Please note that all values here are machine-learned estimates of the indicated method's results, not actual calculations or measurements. Some random noise has been added.

The short answer is that the ML-predicted HSE06 binding energy for an interstitial Mn atom and one Mn atom in place of a host Ca atom on neighbouring sites in CaF2 (Fm-3m) (remark: all defects neutral) is 4.3 eV.
In the case of an empty B lattice site with an extra Al atom between lattice sites as its nearest neighbour in zinc-blende BAs, the binding energy (separated minus paired, all defects neutral) from ML-predicted HSE06 is 4.9 eV.
In this work, the pair binding energy (energy of the isolated neutral defects minus that of the neutral pair) for ZrSiO4 (I41/amd) containing substitutional Ti on the Si site and substitutional P on the Si site as nearest neighbours at the ML-predicted HSE06 level is 0.7 eV.
For P substituting for N directly beside Cd on the Si sublattice in Si3N4 (P63/m), the neutral complex binding energy expected from ML-predicted HSE06 is 1.6 eV.
The predicted pair binding strength (energy by which the neutral pair lies below its separate neutral constituents) for S on the As sublattice in the first coordination shell of Bi substituting for In in In0.5Ga0.5As, with In and Ga in alternate (001) planes (the real alloy is mostly random), using ML-predicted HSE06, is 0.9 eV.
Property: binding energy (neutral pair relative to its separate neutral parts, positive if bound); system: As substituting for S with Te at a site normally held by S as its nearest neighbour in monolayer WS2; ML-predicted HSE06 value: about 1.0 eV.
